Calculated results with some random noise added

YOF (R-3m, rhombohedral), diffusion of interstitial Pt, rhombohedral, q=0 / approximate r²SCAN / barrier to migration along the (0 0 1) plane: 1.49 eV
ZnS (F-43m, cubic), diffusion of interstitial F, zinc-blende, q=-1 / approximate r²SCAN / three-dimensional migration energy: 1.46 eV